# ML estimates (not first-principles results)

Hf2TiAgN [P4/mmm], (100) surface by ML-r2SCAN -> surface energy 2.0 J/m^2
tin(100) coating on aluminum phosphate (10−12) (berlinite type) by ML-r²SCAN+rVV10 with HSE06 band edges -> ΦBn 2.7 eV
InAlSb (6.25% In)–In0.25Al0.75As0.625Sb0.375 heterointerface (substrate: AlAs0.375Sb0.625(001)) by ML-HSE06 with spin–orbit coupling (remark: this method failed a lab check) -> valence band offset (first layer relative to the second layer) 0.4 eV
orthorhombic Ir5 Li3 Ni1 Zn1 [Amm2, no. 38] by ML-r2SCAN -> ħω_p 5.0 eV
(001)-oriented monoclinic I1 La2 O8 Tl1 surface [C2/m, no. 12] by ML-r2SCAN -> ionization energy 6.0 eV
trigonal BaMg2P2(0001) with a cubic indium arsenide (110) overlayer, fit 3 by ML-r²SCAN+rVV10 with HSE06 band edges -> valence band offset (film relative to the substrate) 0.4 eV
(Sr,In)Ox-inserted amorphous SiO2/HfO2 (inserted cations: 75% Sr, 25% In) by ML-r2SCAN (remark: a learned potential made the glass; this method failed a lab check; the HfO2 is largely crystalline) -> ΔVt -0.98 V
rhombohedral germanium telluride (11-20) with an orthorhombic lanthanum yttrium oxide (110) overlayer by ML-r²SCAN+rVV10 with HSE06 band edges -> valence band offset (film relative to the substrate) -3.0 eV
ScMg [Pm-3m], neutral Sc vacancy, Sc-rich by ML-r2SCAN -> defect formation energy 1.7 eV
tetragonal Cs1 K2 Ta1 Te4 [I-42m, no. 121] by ML-HSE06 -> estimated band-gap energy 1.9 eV
orthorhombic Bi1 Mg3 Sb1 [Pmma, no. 51], at T = 300 K by ML-r²SCAN+rVV10 -> isotopically pure κph 1.2 W m⁻¹ K⁻¹
monoclinic Ca2 Cd2 Rb1 Sb3 Se9 [C2/m, no. 12] by ML-r²SCAN+rVV10 (remark: without LO-TO splitting) -> ω_max(Γ) 235 cm-1
InAlP (81.25% In)–In0.5Al0.5As0.3125Sb0.6875 heterointerface (substrate: GaSb(110)) by ML-HSE06 with spin–orbit coupling (remark: this method failed a lab check) -> conduction band offset (second layer relative to the first layer) 0.6 eV
orthorhombic As2 Te3 [Pnma, no. 62], Vac_Te, at the chemical potential limit most favorable to the defect by ML-r²SCAN+rVV10 with HSE06 band edges (remark: further charges may be stable) -> midgap formation energy 1.0 eV
La2Mg17In8Sn [R-3m] by ML-r2SCAN -> compression modulus 46 GPa
trigonal O36 Sr12 Th6 Ti1 Zr5 [P-3m1, no. 164] by ML-r2SCAN -> optical dielectric constant 4.1
ML WSi2N4 contacted by Ti3C2Cl2 by ML-r²SCAN+rVV10 -> rigid work of separation 0.3 J/m^2
Al(111) on Sc2O3(110) (bixbyite structure) by ML-r²SCAN+rVV10 with HSE06 band edges -> ΦBn 1.4 eV
potassium(110) coating on scandium phosphate (100) (zircon type) by ML-r²SCAN+rVV10 with HSE06 band edges -> ΦBn 1.0 eV
Ge–Sb–P–S glass (22 at.% Ge, 34 at.% Sb, 16 at.% P and 28 at.% S) by ML-r²SCAN+rVV10 (remark: a learned potential made the glass) -> dens. 4.5 g/cc
hexagonal Ge4 Ru4 Sr3 Y1 [P6/mmm, no. 191] by ML-r2SCAN -> αV/3 at 300 K 10 10⁻⁶/K
Ca3SeS2 [Immm], Se on S's site by ML-DD-RSH-CAM (remark: further charges may be stable) -> (+1/0) defect level above the top of the valence band 0.1 eV
triclinic Bi6 O20 Sb4 Zn1 [P1, no. 1] by ML-r2SCAN -> compression modulus 81 GPa
Ac2V6Cu2Te18Au3 [Pmm2] by ML-r²SCAN+rVV10 -> formation enthalpy -0.6 eV atom⁻¹